Machine-learning estimates for real and hypothetical materials (not first-principles results).

Task: estimate the ML-DFT-r2SCAN result for BeFe3Co5Pt (Cmc21).
Answer: estimated band gap Eg 0.00 eV

Task: estimate the ML-r2SCAN+rVV10 with HSE06 band edges result for tetragonal tin(100) on top of trirutile zinc antimonate (100), lattice match 3 (remark: this method failed a lab check).
Answer: Schottky barrier Φn -0.34 eV